Estimated by a model fitted to DFT

Task: estimate the surrogate hybrid DFT (HSE06) result for an As dopant on a Zr site complexed with a Sr dopant on a Zr site in monoclinic O₂Zr (remark: shallow levels aren't counted).
Answer: transition level above valence band (-3/-5) 4.99 eV

Task: estimate the estimated hybrid DFT (HSE06) result for a Se dopant on an O site complexed with F at an interstitial site in monoclinic HfO₂.
Answer: binding energy (positive if they attract) (Se_O(+4) + F_i(+1) → Se_O–F_i(+5)) 2.52 eV

Task: estimate the ML-estimated hybrid DFT (HSE06) result for Ni on C's site next to P on Si's site in 3C-SiC (F-43m).
Answer: binding energy (positive if they attract) (Fermi level at mid-gap) 0.82 eV